Li$_{2}$Na$_{3}$IO$_{6}$ (P2$_{1}$) | ML-HSE | estimated band gap 4.2 eV
CuLaBaO$_{3}$ (Cmcm) | ML-HSE | estimated band gap 3.7 eV
Ca$_{2}$RaO$_{3}$ (P$\bar{3}$m1) | ML-DD-RSH-CAM with spin-orbit coupling | estimated band gap 5.1 eV
Ba$_{2}$BO$_{3}$F (Pnma) | ML-HSE | estimated band gap 5.7 eV
Ca3MnHg3Te3Pt2O18 (P-1) | ML-HSE | estimated band gap 2.1 eV
Mg$_{5}$GeTe$_{6}$ (P$\bar{3}$m1) | ML-HSE06+D3 | estimated band gap 1.2 eV
VRhS$_{3}$ (Pna2$_{1}$) | ML-HSE | estimated band gap 0.9 eV
KNbF$_{6}$·3H$_{2}$O (P6$_{3}$mc) | ML-HSE | estimated band gap 6.6 eV
BaPtS2 (Cmcm) | ML-G0W0 with spin-orbit coupling | estimated band gap 1.3 eV
C$_{16}$H$_{28}$Cl$_{2}$Pt (P$\bar{1}$) | ML-HSE | estimated band gap 4.1 eV
TaOBr$_{3}$ (C2/m) | ML-HSE | estimated band gap 3.2 eV
RbBeRhSe2S (Cmcm) | ML-QSGW | estimated band gap 2.3 eV
VHfAt$_{6}$ (P$\bar{3}$1m) | ML-HSE | estimated band gap 2.1 eV
FrRbCu2ZrSe4 (P2) | ML-HSE | estimated band gap 2.7 eV
PaThBiO$_{6}$ (Imm2) | ML-DD-r2SCANH with spin-orbit coupling | estimated band gap 4.1 eV
AlTaO4 (C2/m) | ML-HSE | estimated band gap 5.9 eV